A fitted model's guesses for real and hypothetical materials (not simulated directly):

ML-DFT-r2SCAN gives Y6AuZn5 (Cmmm) a modulus of elasticity in shear of 38.4 GPa.

ML-DFT-r2SCAN predicts that rhombohedral AlNb6LiK8Te3 (R3) has a modulus of elasticity in shear of 7.9 GPa.